Neural-network predictions for possibly hypothetical materials (not calculations).

[ML-r2SCAN+rVV10 with HSE06 band edges] Ta2C(0001) [P-3m1] on LiF(100) [Fm-3m] (remark: this method failed a lab check): electron barrier = 5.09 eV
[ML-r²SCAN] KHfZrTiN4 (#115): predicted band gap = 0.00 eV
[ML-r²SCAN] CaSc3MoRhO10 (P-31c): bulk modulus = 133 GPa
[ML-r²SCAN] OsZrTi(11-24) slab (#151): surface energy = 2.21 J/m2